Learned estimates of DFT results for known or invented materials:

formula  symmetry  system  theory  remark  result
Pt(111)/rutile-type SiO2(110)  -  -  ML-r2SCAN+rVV10  this method failed a lab check  interfacial cleavage energy 0.9 J/m²
Zn6Hg2SbAu3S11  P-3  native S interstitial (S_i)  ML-r2SCAN+rVV10 with HSE06 band edges  further charges may be stable  (0/1+) level relative to the valence band maximum 0.3 eV
In0.5Al0.4375Ga0.0625As/InxAl1−xAs (x = 0.25), (001) orientation, at the in-plane lattice constant of InP  -  -  ML-HSE06 + SOC  this method failed a lab check  conduction band discontinuity ΔEc (positive if higher in the second layer) 0.4 eV
RhFe6V  P4/mmm  neutral Rh-site vacancy (v_Rh), Rh-rich  ML-DFT-r2SCAN  -  formation energy E_f 2.6 eV
P4/nmm NaMgAs(101) on I4/mmm Ca2TiO4(001)  -  -  ML-r2SCAN+rVV10  this method failed a lab check  work of separation (WoS) 0.9 J/m²
amorphous Ge38Si29Te33  -  -  ML-r2SCAN+rVV10  a learned potential made the glass  E_form 0.1 eV per atom
AuBi5Na2O11  P4/mbm  -  ML-HSE06+D3  -  ΔHf -1.0 eV per atom
Ni2Fe6Al7Ge7  P4/nmm  (001)-oriented surface  ML-DFT-r2SCAN  -  electron work function 4.7 eV
orthorhombic SrTa2O6(100) with an orthorhombic Bi2S3(100) overlayer  -  -  ML-r2SCAN+rVV10  this method failed a lab check  work of separation (WoS) 0.5 J/m²
MnAu2CaO6  Cm  -  ML-DFT-r2SCAN  -  ΔHf -1.3 eV per atom
Ga3O3N  P6_3/m  -  ML-r2SCAN, quasi-harmonic to first order  -  αV/3 at room temperature (r2SCAN) 2 ppm/K
PbNi5Sb  P4/mmm  (100)-oriented surface  ML-DFT-r2SCAN  -  electron work function 4.3 eV
a-BiTeTaOx (Bi:Te:Ta = 44:44:12)  -  -  ML-r2SCAN+rVV10  a learned potential made the glass  density (d) 7.2 g cm⁻³
a-Ge–As–Te–Se (38 at.% Ge, 13 at.% As, 23 at.% Te and 26 at.% Se)  -  -  ML-r2SCAN+rVV10  a learned potential made the glass  E_form 0.0 eV per atom
Sm6Mg5Sc7Au6  Pmm2  -  ML-DFT-r2SCAN  -  bare plasma frequency ωpl 2.0 eV
NiZrP  P-62m  -  ML-DFT-r2SCAN  -  ΔHf -1.2 eV per atom